These calculated values have been blurred a little, so none is exact

At the approximate HSE06 level, a nearest-neighbor pair of a vacant oxygen site and silicon substituting for lanthanum in hexagonal La2O3 shows a transition level above valence band (+2/+1) of 4.01 eV.

At the approximate HSE06 level, a B_Si substitution next to substitutional carbon on the silicon sublattice in 4H-SiC shows a transition level for 0/-1 relative to the VBM of 1.19 eV.

At the approximate HSE06 level, the Ca_Ga-In_Ga pair in monoclinic Ga2O3 shows a transition level for +1/0 relative to the VBM of 0.35 eV.

At the approximate HSE06 level, the O interstitial adjacent to W on the Hf sublattice in monoclinic HfO2 (remark: the host may rearrange around W_Hf–O_i(-3); the host may rearrange around W_Hf–O_i(-4)) shows a (-3/-4) level measured from the valence band maximum of 5.9 eV.

According to approximate HSE06, the first-neighbour pair formed by a single La atom replacing Zr and a single F atom replacing O in zircon (ZrSiO4) has a (+1/0) level measured from the valence band maximum of 0.61 eV.

At the approximate HSE06 level, the nearest-neighbour pair of interstitial H and Si at a site normally held by Y in cubic Y2O3 shows a transition level above valence band (+2/0) of 3.12 eV.

At the approximate HSE06 level, one Cu atom in an interstitial position immediately neighbouring the N-on-O substitution in α-quartz SiO2 shows a +2/+1 level relative to the VBM of 0.68 eV.

According to approximate HSE06, Be substituting for C next to Sn on the C site in C (space group Fd-3m) has an energy of the -1/-2 transition above the valence band top of 5.75 eV.

At the approximate HSE06 level, N on O's site in rutile SnO2 (remark: N_O(+5) can rearrange into a lower defect; N_O(+5) may not be converged; N_O(+4) may not be converged; the host may rearrange around N_O(+4); the host may rearrange around N_O(+5)) shows a (+5/+4) level measured from the valence band maximum of 0.28 eV.

At the approximate HSE06 level, the La_Al-H_i complex in α-Al2O3 shows a location of ε(+1/-1) above the valence band edge of 5.3 eV.

According to approximate HSE06, the O_N-O_N pair in β-Si3N4 (remark: the host may rearrange around O_N–O_N(-2)) has a thermodynamic charge transition level (0/-2) from the valence band of 4.16 eV.

At the approximate HSE06 level, the nearest-neighbour pair of Y occupying one Al site and a vacancy on the Al sublattice in wurtzite AlN (remark: Y_Al–v_Al(+1) can rearrange into a lower defect; Y_Al–v_Al can rearrange into a lower defect; the host may rearrange around Y_Al–v_Al(+1)) shows a +1/0 charge-state transition energy above the VBM of 1.05 eV.